# ML estimates for materials that may not exist (not first-principles results)

Calculations on Y28V3Si21Ir7Pd13 [Pmm2] with ML-r2SCAN meta-GGA yield an estimated Eg of 0.00 eV.

Calculations on VTl2O4 [P2_1/m] with ML-r2SCAN meta-GGA yield an estimated Eg of 2.18 eV.